Estimated by a model fitted to DFT

Within ML-predicted r2SCAN+rVV10, a half-Heusler LiAlGe(110)/rhombohedral RbHoSe2(10-14) stack is found to have an ideal work of separation (W_sep) of 0.71 J m-2. Fm-3m ZrC(100) on Fm-3m TaC(100) was studied in ML-predicted r2SCAN+rVV10, where its ideal work of separation (W_sep) equals 1.39 J m-2. a tetragonal WSi2(001)/SiO2(100) [I-42d] stack was studied in ML-predicted r2SCAN+rVV10 (remark: this method failed a lab check: work of separation), where its ideal work of separation (W_sep) equals 2.31 J m-2. a cubic ZrRh3(100)/trigonal Er2O2Se(0001) stack was studied in ML-predicted r2SCAN+rVV10 (remark: this method failed a lab check: work of separation), where its ideal work of separation (W_sep) equals 2.06 J m-2. a hexagonal HfB2(10-11)/cubic Pd16S7(110) stack was studied in ML-predicted r2SCAN+rVV10, where its ideal work of separation (W_sep) equals 3.4 J m-2. a cubic DyH2(110)/γ-Sr2GeSe4(010) stack was studied in ML-predicted r2SCAN+rVV10 (remark: this method failed a lab check: work of separation), where its ideal work of separation (W_sep) equals 1.15 J m-2. a cubic BaZrO3(110)/tetragonal CuInSe2(101) stack was studied in ML-predicted r2SCAN+rVV10, where its ideal work of separation (W_sep) equals 0.74 J m-2. Within ML-predicted r2SCAN+rVV10, a fluorite ThO2(110)/cubic NbRuSb(110) stack is found to have an ideal work of separation (W_sep) of 1.38 J m-2. Within ML-predicted r2SCAN+rVV10, Pm-3n Nb3Au(100) on Fd-3m C(100) (remark: this method failed a lab check: work of separation) is found to have an ideal work of separation (W_sep) of 5.21 J m-2. a cubic AuZn(100)/cubic GaAs(100) stack was studied in ML-predicted r2SCAN+rVV10 (remark: this method failed a lab check: work of separation), where its ideal work of separation (W_sep) equals 1.57 J m-2. Within ML-predicted r2SCAN+rVV10, a cubic VN(100)/fcc Rh(100) stack is found to have an ideal work of separation (W_sep) of 3.23 J m-2. Within ML-predicted r2SCAN+rVV10, Co(0001) on NaTaO3(120) (orthorhombic perovskite structure) (remark: this method failed a lab check: a work of adhesion's change between two substrates) is found to have a separation work of 1.08 J m-2.